These calculated values have been blurred a little, so none is exact

Q: What does approximate HSE06 give for As on N's site next to In on Ga's site in wurtzite GaN (P63mc)?
A: The E_bind for E_F at midgap (> 0 is attractive) is -0.01 eV.

Q: What does approximate HSE06 give for a defect pair of a vanadium-on-Si substitution and a vacancy on the C sublattice in 4H-carborundum?
A: The E_bind for (vanadium(Si)–V(C))¹⁺ formed from vanadium(Si)⁰ + V(C)¹⁺ (> 0 is attractive) is 1.59 eV.

Task: estimate the approximate HSE06 result for a defect pair of a C-on-O substitution and a C-on-O substitution in orthorhombic hafnium dioxide (Pca2₁, orthorhombic) (remark: a level of C_O–C_O may be missing).
Answer: E_bind for neutral pair from neutral constituents (> 0 is attractive) 5.18 eV

Task: estimate the approximate HSE06 result for a defect pair of a C-on-Al substitution and a Ca-on-Al substitution in alpha-aluminium oxide (remark: C_Al–Ca_Al(-6) can rearrange into a lower defect; C_Al–Ca_Al(-6) has rearranged away from the named sites; the host may rearrange around C_Al–Ca_Al(-6); C_Al–Ca_Al(-6) may not be converged; the host may rearrange around C_Al(-3)).
Answer: E_bind for (C(Al)–Ca(Al))⁶⁻ formed from C(Al)³⁻ + Ca(Al)¹⁻ + 2 e⁻ (> 0 is attractive) 0.38 eV

Task: estimate the approximate HSE06 result for S on O's site next to interstitial Li in alpha-quartz SiO2 (P3221) (remark: S_O–Li_i(+1) is lower with its parts further apart).
Answer: E_bind for (S(O)–Liᵢ)¹⁺ formed from S(O)⁰ + Liᵢ¹⁺ (> 0 is attractive) -0.48 eV

Task: estimate the approximate HSE06 result for a defect pair of a H interstitial defect and a native O interstitial in monoclinic ordered Hf₀.₅Zr₀.₅O₂ (Pc, monoclinic) (long-range-ordered alloy).
Answer: E_bind for (Hᵢ–Oᵢ)¹⁺ formed from Hᵢ¹⁺ + Oᵢ⁰ (> 0 is attractive) 0.16 eV

Task: estimate the approximate HSE06 result for a defect pair of a Si-on-Hf antisite and a vacancy on the O sublattice in tetragonal hafnium(IV) silicate (I4₁/amd, tetragonal).
Answer: E_bind for (Si(Hf)–V(O))¹⁻ formed from Si(Hf)¹⁻ + V(O)⁰ (> 0 is attractive) 0.77 eV

Q: What does approximate HSE06 give for a defect pair of a Zr-on-In substitution and a F interstitial defect in cubic indium sesquioxide (remark: F_i can rearrange into a lower defect)?
A: The E_bind for (Zr(In)–Fᵢ)⁰ formed from Zr(In)¹⁺ + Fᵢ¹⁻ (> 0 is attractive) is 0.56 eV.

Q: What does approximate HSE06 give for Sn on Ga's site next to W on In's site in InGaZnO4 (P2/m) (an ordered alloy) (remark: Sn_Ga–W_In(+2) can rearrange into a lower defect)?
A: The E_bind for E_F at the CBM (> 0 is attractive) is -0.65 eV.

Task: estimate the approximate HSE06 result for a defect pair of a substitutional Sb impurity and a substitutional Sn impurity in diamond-cubic germanium.
Answer: E_bind for E_F at midgap (> 0 is attractive) 0.06 eV

Q: What does approximate HSE06 give for a defect pair of a C-on-N substitution and a Ti-on-Al substitution in wurtzite aluminium nitride?
A: The E_bind for (C(N)–Ti(Al))¹⁻ formed from C(N)¹⁻ + Ti(Al)⁰ (> 0 is attractive) is 0.26 eV.

Q: What does approximate HSE06 give for a defect pair of a substitutional Sb impurity and a Cl interstitial defect in diamond cubic elemental silicon?
A: The E_bind for neutral pair from neutral constituents (> 0 is attractive) is 0.67 eV.